Estimates, from a fitted model

For each compound: ML-estimated highest Γ-point phonon frequency [meV]; ML-estimated modulus of elasticity [GPa]; ML-estimated mean atomic volume [Å³ per atom]; ML-estimated enthalpy of formation [eV/atom]; ML-estimated thermal conductivity λ [W/m·K]
Mn4V2O9 = 104, 110, 12.0, -2.3, 2.88
P3.76As0.24N3Cl11 = 124, 13.1, 26, -0.72, 1.30
RbLa2Zr2F15 = 75.0, 52, 15.9, -4.1, 1.34
NaMnSiGeO6 = 122, 137, 10.9, -2.4, 3.62
Rb2RhC2 = 237, 38.1, 26, 0.01, 2.59
Rb2TeO4 = 99.6, 37.8, 19.5, -1.6, 1.53
Ca2TmNbO6 = 96.3, 201, 12.9, -3.4, 2.30
Ba2BiP3O11 = 141, 80, 14.5, -2.7, 1.40
ZnH2 = 221, 39.4, 11.1, 0.04, 5.01
CeAl2Au = 39.5, 112, 21, -0.68, 15.2
N2Pd = 141, 191, 10.3, 0.36, 60
Be0.7Zn0.3O = 109, 270, 8.2, -2.7, 18.7
TmCoS3 = 45.0, 112, 17.9, -1.4, 2.50
LiBr0.08Cl0.92 = 28.6, 49.1, 17.6, -2.1, 2.19
Nd2V3Cl12 = 40.1, 34.7, 24, -2.1, 1.17
Cs2PtGe2 (P-3m1) = 42.3, 32.5, 34, -0.43, 0.89